| crystal | space group | case | method | remark | result |
|---|---|---|---|---|---|
| a-Al<sub>8</sub>Se<sub>32</sub>Te<sub>60</sub> | - | - | ML-r2SCAN+rVV10 | a learned potential made the glass | Young's modulus 19 GPa |
| Mg7Ag2Zn2 | Imm2 | (312) surface | ML-r²SCAN | - | surface energy 0.9 J/m2 |